Learned estimates of DFT results for real and hypothetical materials (not first-principles results):

Compound	Functional	Remark	Formation energy [eV/atom]
amorphous As63Al34Y3 oxynitride with 36% N	ML-r2SCAN	a learned potential made the glass	-1.74